Machine-learning estimates, not calculations

{"formula": "YNi₂(111) on a Cr₂AlC(0001) substrate", "xc": "ML-predicted r²SCAN+rVV10", "W_sep [J m⁻²]": 3.73}
{"formula": "LiH(100) on a Sb₂Se₃(101) substrate", "xc": "ML-predicted r²SCAN+rVV10", "W_sep [J m⁻²]": 0.29}